Estimates for ideal, clean interfaces

IrO₂(110)/KI(100) interface / estimated r2SCAN+rVV10 (remark: this method failed a lab check: work of separation) / work of separation: 0.82 J/m²
NbAs(001)/ZnSe(100) interface / estimated r2SCAN+rVV10 (remark: this method failed a lab check: work of separation) / work of separation: 1.76 J/m²
Mo₂C(010)/Ti₂N(111) interface / estimated r2SCAN+rVV10 / work of separation: 4.59 J/m²
Pt(110)/Cu(110) interface / estimated r2SCAN+rVV10 / work of separation: 4.03 J/m²
Nb₅Si₃(101)/RuP₂(010) interface / estimated r2SCAN+rVV10 (remark: this method failed a lab check: work of separation) / work of separation: 3.61 J/m²
Mo₂C(010)/PbCl₂(001) interface / estimated r2SCAN+rVV10 (remark: this method failed a lab check: work of separation) / work of separation: 1.33 J/m²
AgIn₅Se₈(001)/ZnAl₂O₄(100) interface / estimated r2SCAN+rVV10 / work of separation: 0.69 J/m²
Nb₅N₆(0001)/Au(111) interface / estimated r2SCAN+rVV10 / work of separation: 2.64 J/m²
AuSn₄(001)/ZrNi₃(10-10) interface / estimated r2SCAN+rVV10 / work of separation: 2.69 J/m²
Hf(10-10)/LiC(101) interface / estimated r2SCAN+rVV10 (remark: this method failed a lab check: work of separation) / work of separation: 1.75 J/m²
P42/mnm TaO2(110) on P63/mmc VP(10-10) / estimated r2SCAN+rVV10 / work of separation: 1.29 J/m²
Pt(110)/La₃TaO₇(110) interface / estimated r2SCAN+rVV10 (remark: this method failed a lab check: work of separation) / work of separation: 1.61 J/m²
Th(100)/Co₂MnAl(100) interface / estimated r2SCAN+rVV10 / work of separation: 3.51 J/m²
Mg(0001)/ReB₂(10−10) interface / estimated r2SCAN+rVV10 (remark: this method has passed no lab check, and failed one on pairs that react) / work of separation: 3.05 J/m²
P63/mmc Tl(10-10) on Fm-3m Ni(100) / estimated r2SCAN+rVV10 / work of separation: 2.32 J/m²
V₃Si(110)/InGaSb₂(001) [zincblende (100)] interface / estimated r2SCAN+rVV10 (remark: this method failed a lab check: work of separation) / work of separation: 2.95 J/m²
Au(111)/GaF₃(0001) interface / estimated r2SCAN+rVV10 (remark: this method failed a lab check: work of separation) / work of separation: 0.45 J/m²
Fm-3m Al(100) on Pm-3m TiIr3(111) / estimated r2SCAN+rVV10 / work of separation: 4.63 J/m²
YPt₃(111)/Au(111) interface / estimated r2SCAN+rVV10 / work of separation: 3 J/m²
NbPd₃(001)/ZnF₂(100) interface / estimated r2SCAN+rVV10 (remark: this method failed a lab check: work of separation) / work of separation: 1.69 J/m²
hexagonal YSi₂(10-10)/HoRh(100) interface / estimated r2SCAN+rVV10 / work of separation: 4.02 J/m²
Co₂FeAl(111)/PbTe(111) interface / estimated r2SCAN+rVV10 (remark: this method failed a lab check: work of separation) / work of separation: 2.2 J/m²
cubic NbN(100)/MgAg(100) interface / estimated r2SCAN+rVV10 / work of separation: 1.31 J/m²
Fm-3m ZrN(100) on I4/m Ta4N5(001) / estimated r2SCAN+rVV10 / work of separation: 2.55 J/m²
TiB₂(10-11)/Fe₃O₄(110) interface / estimated r2SCAN+rVV10 / work of separation: 3.46 J/m²
Ta(110)/Si-terminated CoSi(111) interface / estimated r2SCAN+rVV10 (remark: this method has passed no lab check, and failed one on pairs that react) / work of separation: 4.75 J/m²
LaCu₂(0001)/InAs(111)A interface / estimated r2SCAN+rVV10 (remark: this method failed a lab check: work of separation) / work of separation: 1.93 J/m²
TiB₂(10-12)/PbSb₂O₆(11-20) interface / estimated r2SCAN+rVV10 (remark: this method failed a lab check: work of separation) / work of separation: 3.67 J/m²
NbB(001)/Tl₂PtCl₆(111) interface / estimated r2SCAN+rVV10 (remark: this method failed a lab check: work of separation) / work of separation: 1.4 J/m²
R-3m Ti5Al2C3(0001) on R-3m HgIn(10-14) / estimated r2SCAN+rVV10 / work of separation: 2.78 J/m²
P63/mmc C(0001) on Ibam Ba2ZnAs2(010) / estimated r2SCAN+rVV10 (remark: this method failed a lab check: work of separation) / work of separation: 0.37 J/m²
Pd₄Se(100)/cubic GaN(110) interface / estimated r2SCAN+rVV10 (remark: this method failed a lab check: work of separation) / work of separation: 2.34 J/m²